Estimated by a model fitted to DFT

Q: What does ML-estimated r²SCAN+rVV10 give for Na₂Se(110) (Fm-3m) covered by BN(0001) (P6₃/mmc)?
A: The separation work is 0.24 J m⁻².

Task: estimate the ML-estimated r²SCAN+rVV10 result for MgPSe₃(0001) (R-3) covered by PdTe₂(0001) (P-3m1) (remark: this method failed a lab check: work of separation).
Answer: separation work 0.24 J m⁻²

Q: What does ML-estimated r²SCAN+rVV10 give for YZn(100) (Pm-3m) covered by Zr₂Ni(110) (I4/mcm)?
A: The separation work is 3.07 J m⁻².

Q: What does ML-estimated r²SCAN+rVV10 give for I4/mmm WSi2(101) on R-3m LiCoO2(0001) (remark: this method failed a lab check: work of separation)?
A: The separation work is 0.82 J m⁻².

Task: estimate the ML-estimated r²SCAN+rVV10 result for Pm-3m YPt3(100) on Fm-3m NdSb(100).
Answer: separation work 2.73 J m⁻²

Q: What does ML-estimated r²SCAN+rVV10 give for Fd-3m HfW2(111) on P212121 GeF2(101) (remark: this method failed a lab check: work of separation)?
A: The separation work is 2.68 J m⁻².

Q: What does ML-estimated r²SCAN+rVV10 give for YGa₂(0001) (P6/mmm) covered by W₂B(101) (I4/mcm)?
A: The separation work is 3.41 J m⁻².

Q: What does ML-estimated r²SCAN+rVV10 give for Cu₃NbS₄(110) (P-43m) covered by Au(110) (Fm-3m) (remark: this method failed a lab check: work of separation)?
A: The separation work is 1.09 J m⁻².

Task: estimate the ML-estimated r²SCAN+rVV10 result for CsCl(110) (Pm-3m) covered by Ca₃WO₆(010) (P2₁/c).
Answer: separation work 0.81 J m⁻²

Task: estimate the ML-estimated r²SCAN+rVV10 result for VB(010) (Cmcm) covered by Pt₂Si(112) (I4/mmm).
Answer: separation work 3.96 J m⁻²

Task: estimate the ML-estimated r²SCAN+rVV10 result for ZrS(001) (P4/nmm) covered by BaNbO₃(100) (Pm-3m).
Answer: separation work 0.99 J m⁻²

Task: estimate the ML-estimated r²SCAN+rVV10 result for Cu₃Al(100) (Pmmn) covered by CoAl(110) (Pm-3m).
Answer: separation work 3.79 J m⁻²

Task: estimate the ML-estimated r²SCAN+rVV10 result for P-43m Cu3VSe4(100) on Pm-3m PbTiO3(100).
Answer: separation work 0.97 J m⁻²

Q: What does ML-estimated r²SCAN+rVV10 give for MoO₂(10-1) (P2₁/c) covered by Cr₃Si(110) (Pm-3n)?
A: The separation work is 3.31 J m⁻².

Task: estimate the ML-estimated r²SCAN+rVV10 result for a film of Au(001) on WSi₂(110) (remark: this method has passed no lab check, and failed one on pairs that react).
Answer: ideal work of separation (W_sep) 2.68 J m⁻²

Q: What does ML-estimated r²SCAN+rVV10 give for AlSb(100) (F-43m) covered by TiAl₃(001) (I4/mmm) (remark: this method failed a lab check: work of separation)?
A: The separation work is 2.16 J m⁻².

Q: What does ML-estimated r²SCAN+rVV10 give for P-3m1 TiTe2(0001) on Fm-3m KBr(100) (remark: this method failed a lab check: work of separation)?
A: The separation work is 0.2 J m⁻².

Task: estimate the ML-estimated r²SCAN+rVV10 result for CrO₂(101) (P4₂/mnm) covered by Mo(110) (Im-3m).
Answer: separation work 3.68 J m⁻²

Q: What does ML-estimated r²SCAN+rVV10 give for V(110) on CoSi(001) (FeSi structure) (remark: this method has passed no lab check, and failed one on pairs that react)?
A: The ideal work of separation (W_sep) is 4.96 J m⁻².

Q: What does ML-estimated r²SCAN+rVV10 give for PbS(100) (Fm-3m) covered by NiAl(111) (Pm-3m) (remark: this method failed a lab check: work of separation)?
A: The separation work is 1.56 J m⁻².

Task: estimate the ML-estimated r²SCAN+rVV10 result for Ta₂Ni(101) (I4/mcm) covered by Sb(0001) (R-3m).
Answer: separation work 2.8 J m⁻²

Q: What does ML-estimated r²SCAN+rVV10 give for RbDyO₂(10-14) (R-3m) covered by TaS₃(10-1) (P2₁/m) (remark: this method failed a lab check: work of separation)?
A: The separation work is 0.55 J m⁻².

Q: What does ML-estimated r²SCAN+rVV10 give for P-3m1 PtSe2(0001) on F-43m ZrCoBi(100) (remark: this method failed a lab check: work of separation)?
A: The separation work is 1.28 J m⁻².

Task: estimate the ML-estimated r²SCAN+rVV10 result for a film of Ti(0001) on B-terminated VB₂(0001) (remark: this method has passed no lab check, and failed one on pairs that react).
Answer: ideal work of separation (W_sep) 8.08 J m⁻²

Task: estimate the ML-estimated r²SCAN+rVV10 result for Os(0001) (P6₃/mmc) covered by Ir₄Si₅(10-1) (P2₁/m).
Answer: separation work 4.29 J m⁻²

Q: What does ML-estimated r²SCAN+rVV10 give for ZnTe(110) (F-43m) covered by TeO₂(110) (P4₁2₁2)?
A: The separation work is 0.39 J m⁻².

Task: estimate the ML-estimated r²SCAN+rVV10 result for NaYS₂(0001) (R-3m) covered by CdS(0001)B (P6₃mc).
Answer: separation work 1.14 J m⁻²

Task: estimate the ML-estimated r²SCAN+rVV10 result for Pm-3m TbHg(100) on Pm-3n W(100).
Answer: separation work 4.22 J m⁻²

Q: What does ML-estimated r²SCAN+rVV10 give for MnO₂(110) (P4₂/mnm) covered by CuAlSe₂(101) (I-42d)?
A: The separation work is 1.46 J m⁻².

Q: What does ML-estimated r²SCAN+rVV10 give for FeRh(110) (Pm-3m) covered by V₃Si(100) (Pm-3n)?
A: The separation work is 4.13 J m⁻².

Task: estimate the ML-estimated r²SCAN+rVV10 result for ZnAl₂Se₄(100) (I-4) covered by La₄Ti₃O₁₂(10-14) (R-3).
Answer: separation work 0.48 J m⁻²

Q: What does ML-estimated r²SCAN+rVV10 give for Cu(111) (Fm-3m) covered by Zr₂InN(10-10) (P6₃/mmc)?
A: The separation work is 1.95 J m⁻².